MgBe13Te14 [P3]
functional: ML-r2SCAN+rVV10
static dielectric constant: 8

monoclinic Si2SCl2OF2 [P2_1, monoclinic]
functional: ML-r2SCAN and r2SCAN+rVV10
static dielectric constant: 3.6

rhombohedral RaSnB2S6 [R3, rhombohedral]
functional: ML-DFT (r2SCAN)
static dielectric constant: 13

KCuU2V2O12 [P21/c]
functional: ML-DFT (r2SCAN)
static dielectric constant: 10

rhombohedral HfGe3B2O10 [R-3, rhombohedral]
functional: ML-DFT (r2SCAN)
static dielectric constant: 9

monoclinic KFe2AgS4 [C2/c, monoclinic]
functional: ML-DFT (r2SCAN)
static dielectric constant: 12

cubic Cs2WBr6 [Fm-3m, cubic]
functional: ML-r2SCAN+U+rVV10 and HSE06
static dielectric constant: 5.5

monoclinic NaHfO(PO4) [C2/c, monoclinic]
functional: ML-DFT (r2SCAN)
static dielectric constant: 16

rhombohedral Ag3AuS2 [R-3m, rhombohedral]
functional: ML-r2SCAN+rVV10
static dielectric constant: 8

orthorhombic PtZn2O4 [Imma, orthorhombic]
functional: ML-r2SCAN+U, with HSE06's ε∞
static dielectric constant: 10

monoclinic CsAuSe3 [C2/c, monoclinic]
functional: ML-r2SCAN and r2SCAN+rVV10
static dielectric constant: 9

trigonal Rb4In2Te3W2O14 [P-3m1, trigonal]
functional: ML-r2SCANh
static dielectric constant: 11